A fitted model's guesses for materials that may not exist:

Task: estimate the ML-r²SCAN+rVV10 with HSE06 band edges result for the hexagonal InN(11-20)/tetragonal Bi2OS2(001) interface.
Answer: ΔE_v (InN relative to Bi2OS2) -0.58 eV

Q: What does ML-r2SCAN meta-GGA give for the gadolinium–indium anti-site defect pair in In2Gd (Fd-3m) (charge: 0)?
A: The formation energy of a pair of neighbouring anti-site defects is 1.94 eV.